Surrogate-model predictions

With ML-estimated r²SCAN+rVV10, we obtain for R-3m PdCoO2(01-12) on P-62m NaO(10-10) (remark: this method failed a lab check: work of separation) a separation work of 1.61 J m-2.